Machine-learning estimates, not calculations

Calculations on Fddd TiSi2(111) on C2/m Ga4GeO8(20-1) with surrogate r2SCAN+rVV10 (remark: this method failed a lab check: work of separation) yield a work of separation of 0.66 J/m². Calculations on a hcp Tl(10-11)/ilmenite-type CaSnO3(10-14) stack with surrogate r2SCAN+rVV10 (remark: this method failed a lab check: work of separation) yield a work of separation of 0.61 J/m². With surrogate r2SCAN+rVV10, we obtain for a body-centered tetragonal In(101)/P-AuBr(001) stack (remark: this method failed a lab check: work of separation) a work of separation of 0.3 J/m². With surrogate r2SCAN+rVV10, we obtain for P6422 TaSi2(10-10) on P4/mmm MnAl(001) a work of separation of 3.75 J/m².